A fitted model's guesses for possibly hypothetical materials (not first-principles results).

KTaO3/SrSnO3 on BaHf0.25Ti0.75O3(001)
functional: an ML model of a dielectric-dependent hybrid + spin-orbit coupling
remark: this method failed a lab check
valence-band offset (KTaO3 minus SrSnO3): 0.5 eV

FrRbGeCl4 (I4mm, no. 107)
functional: ML-r²SCAN+rVV10
mh*: 0.20 m0

Li3CuS8 (lithium copper sulfide) (Pc, no. 7)
functional: ML-r²SCAN+rVV10
ΔEf: -0.6 eV atom⁻¹

Co2(PO4)F (C2/c, no. 15)
functional: ML-HSE06
high-frequency dielectric constant: 3.0

GaPO2S2 (C2, no. 5)
functional: ML-HSE06+D3
predicted energy band gap: 4.4 eV

AlPO4(0001) grown on Mg2Sn(111)
functional: ML-r²SCAN+rVV10 with HSE06 band edges
valence-band offset (AlPO4 minus Mg2Sn): -5.8 eV

In3Pt on amorphous HfSiO4
functional: ML-r2SCAN
remark: a learned potential made the glass; this method failed a lab check
eWF: 4.2 eV

CaMg4Ga (Pmma), (001) surface
functional: ML-r2SCAN
surface formation energy: 0.7 J/m2

Rb2CoO3 (rubidium cobalt oxide) (Cmce, no. 64)
functional: ML-HSE06
high-frequency dielectric constant: 3.4

Al0.3125Ga0.6875As0.9375P0.0625/InSb heterojunction, (110) orientation, at the in-plane lattice constant of In0.4375Al0.5625As0.75P0.25
functional: ML-HSE06 + spin-orbit coupling
remark: this method failed a lab check
valence-band offset (Al0.3125Ga0.6875As0.9375P0.0625 minus InSb): -1.4 eV

RuRh on amorphous SiO2
functional: ML-r2SCAN
remark: a learned potential made the glass
ideal work of separation with unrelaxed surfaces: 0.7 J/m2

Ta3Sc gate electrode on a-SiO2
functional: ML-r2SCAN
remark: a learned potential made the glass; this method failed a lab check
eWF: 3.6 eV